Rough figures, taken from calculations and perturbed at random.

Approximate DFT-HSE06 predicts the binding energy (positive if they attract) (Ta_Hf(-5) + H_i(-1) → Ta_Hf–H_i(-6)) for the H–Ta complex (H_{i}–Ta_{Hf}) in HfZrO4 (HZO) (Pc, #7, ordered alloy structure) (remark: some electrons of Ta_Hf–H_i(-6) may be the host's own; Ta_Hf–H_i(-6) may not be converged; the host may rearrange around Ta_Hf–H_i(-6); Ta_Hf(-5) may not be converged) to be about 0.3 eV.
For the Ti–N complex (Ti_{Zr}–N_{O}) in m-zirconium dioxide, approximate DFT-r2SCAN gives the lowest energy found relative to the nearest pair (charge -1, 3.88 Å apart) as 0.14 eV.
For a system consisting of an amorphous Ti0.50Si0.50 contact on Si (sample 1) with B at void site 2 of the film, next to 1 Ti and 3 Si atoms, the approximate r²SCAN (VASP, relaxed) segregation energy from the bulk is -0.40 eV.
For reference, the approximate PBE0 binding energy (positive if they attract) (Ca_Ga(-1) + Zn_Ga(-1) → Ca_Ga–Zn_Ga(-2)) for the Zn–Ca complex (Zn_{Ga}–Ca_{Ga}) in monoclinic gallium(III) oxide is about -0.26 eV.
In approximate HSE06 with spin–orbit coupling, the electron barrier from the first layer into the second associated with the Si0.09375Ge0.90625/In0.4375Ga0.5625As0.0625P0.9375 interface (substrate: Ge(110)) (remark: this method failed a lab check: barrier for electrons) is 0.25 eV.
Modelling the Li–S complex (Li_{i}–S_{O}) in monoclinic hafnia (P2_1/c, #14) (remark: a level of S_O–Li_i may be missing) with approximate DFT-HSE06, one finds that the binding energy (positive if they attract) (S_O(+2) + Li_i(+1) → S_O–Li_i(+3)) is -0.31 eV.
Within approximate LDA (VASP, mesh ang: 32), the segregation energy per defect for the Co Σ19(331) GB with interstitial N at site 1 comes to about -0.30 eV.
